Within ML-r2SCAN+rVV10, LiIn2NTe2 (P-4m2) (temperature: 300) is found to have an average LTC at 300 K excluding isotope scattering, from r2SCAN Boltzmann transport calculations of 7.2 W m⁻¹ K⁻¹.
CuZn2(101) (I4/mmm, no. 139) was studied in ML-PBEsol, where its surface formation energy equals 1.38 J/m^2.
Mg3Ru4In(01-18) (R-3m, no. 166) was studied in ML-r2SCAN, where its vacuum work function equals 4.25 eV.
Within ML-r2SCAN with HSE06's shift, amorphous Fe42Ta30Mg28 oxide (remark: a learned potential made the glass; this method failed a lab check) is found to have an estimated E_g (Tauc) of 4.32 eV.
Within ML-r2SCAN with HSE06 band edges, P substituting for W in Ba3W2O9 (R-3c, no. 167) (in the growth regime where the defect forms most readily) (remark: further charges may be stable) is found to have a ΔH_f (E_F = E_VBM + E_g/2) of 1.02 eV.
Na4BeP2 (R-3m) (at 300 K) was studied in ML-r2SCAN, where its κ_lat without phonon-isotope scattering equals 2.65 W m⁻¹ K⁻¹.
amorphous Sb53La47 oxide was studied in ML-r2SCAN (remark: a learned potential made the glass), where its energy of formation per atom equals -2.60 eV atom⁻¹.
Within ML-r2SCAN+rVV10, Pnma InSbS3(001) on R-3c Ba3W2O9(11-23) (remark: this method failed a lab check) is found to have an interface separation energy of 0.40 J/m^2.